- TaWC$_{2}$N$_{2}$ (#12): ML-r²SCAN Fermi-surface rms average of v$_{F}$ 4.99 ×10⁵ m/s
- Sr$_{3}$Zr$_{2}$Si$_{2}$ (#71): ML-r²SCAN Fermi-surface rms average of v$_{F}$ 3.12 ×10⁵ m/s
- ordered SrGa$_{0.25}$In$_{0.75}$ (#123): ML-r²SCAN Fermi-surface rms average of v$_{F}$ 7.9 ×10⁵ m/s
- Sn4PtSi (P4/mcc): ML-r²SCAN Fermi-surface rms average of v$_{F}$ 7.71 ×10⁵ m/s
- Fe$_{6}$Ni$_{7}$Ir$_{13}$Ru$_{2}$ (#11): ML-r²SCAN Fermi-surface rms average of v$_{F}$ 2.34 ×10⁵ m/s
- BaTiSiTc$_{3}$Ni$_{7}$ (#156): ML-r²SCAN Fermi-surface rms average of v$_{F}$ 2.05 ×10⁵ m/s
- ScNiSi3 (Cmmm): ML-r²SCAN Fermi-surface rms average of v$_{F}$ 6.45 ×10⁵ m/s
- Y$_{6}$Nb$_{2}$Al$_{14}$Ga$_{13}$ (#65): ML-r²SCAN Fermi-surface rms average of v$_{F}$ 4.35 ×10⁵ m/s
- Fe$_{2}$CoPd$_{3}$Pt$_{2}$ (#115): ML-r²SCAN Fermi-surface rms average of v$_{F}$ 5.34 ×10⁵ m/s
- MnPd$_{5}$Al$_{6}$ (#71): ML-r²SCAN Fermi-surface rms average of v$_{F}$ 6.68 ×10⁵ m/s
- Ni8Ir3Rh9Au4 (P4/mmm): ML-r²SCAN Fermi-surface rms average of v$_{F}$ 3.15 ×10⁵ m/s
- Mg$_{2}$Ta$_{3}$In (#143): ML-r²SCAN Fermi-surface rms average of v$_{F}$ 3.31 ×10⁵ m/s
- Sc$_{5}$Hf$_{4}$Zn (#123): ML-r²SCAN Fermi-surface rms average of v$_{F}$ 2.54 ×10⁵ m/s
- Cu$_{4}$SnAu$_{3}$ (#139): ML-r²SCAN Fermi-surface rms average of v$_{F}$ 10.2 ×10⁵ m/s
- La$_{6}$In$_{2}$Ga$_{15}$Cu$_{10}$ (#119): ML-r²SCAN Fermi-surface rms average of v$_{F}$ 5.74 ×10⁵ m/s
- Ba$_{2}$Mg$_{2}$Zn$_{3}$TeIr (#12): ML-r²SCAN Fermi-surface rms average of v$_{F}$ 3.99 ×10⁵ m/s